Output of a DFT surrogate for materials that may not exist (not calculations).

Calculations on amorphous Al-Si-Hf-O-N (cation ratio Al:Si:Hf = 43:34:23, N/(N+O) = 0.5) with ML-r²SCAN+rVV10 (remark: a learned potential made the glass) yield a Young's modulus of elasticity of 172 GPa.
With ML-r²SCAN+rVV10, we obtain for amorphous AlSnInOx (Al:Sn:In = 48:33:19) (remark: a learned potential made the glass) a Young's modulus of elasticity of 139 GPa.
With ML-r²SCAN+rVV10, we obtain for Nb–Sb glass (67 at.% Nb and 33 at.% Sb) (remark: a learned potential made the glass) a Young's modulus of elasticity of 106 GPa.
Calculations on amorphous Mg52Si38Sr10 oxynitride with 50% N with ML-r²SCAN+rVV10 (remark: a learned potential made the glass) yield a Young's modulus of elasticity of 131 GPa.